A fitted model's guesses for known or invented materials (not first-principles results).

ML-r²SCAN run on Hf5Si3/Si(110) contact, with interfacial Sc finished: interfacial energy γ = 0.44 J m-2
ML-r²SCAN run on Ti5Ge3/BeTe(110) contact finished: interfacial energy γ = 0.87 J m-2